Crystal	Space group	Functional	Result
Zr3RuIr2	P-3m1	ML-r2SCAN	reflectance at a wavelength of 650 nm 50 %
RhPtIn2	Fm-3m	ML-r2SCAN	Im ε_inter at ħω = 2 eV 10
LaZnNi2	R-3m	ML-r2SCAN	Im ε_inter at ħω = 1 eV 30
Cu(001) on CaTiO3(100) (orthorhombic perovskite structure)	-	ML-r²SCAN+rVV10	interlayer distance at the interface 1.8 Å
In0.125Ga0.875As/In0.625Al0.375As heterojunction on a (110) In0.8125Ga0.1875P substrate	-	ML-HSE06 with spin–orbit coupling	predicted Eg(In0.125Ga0.875As) 0.8 eV
MgGe2Pd2PtSe3	No. 111	ML-r2SCAN	average volume per atom 20 A^3/atom
Ba4Al6O13	I-43m	ML-r2SCAN	width of the largest phonon bandgap 83 1/cm
Ti3TaN4	No. 166	ML-r2SCAN	minimum unscreened ħω_p over polarizations 7.7 eV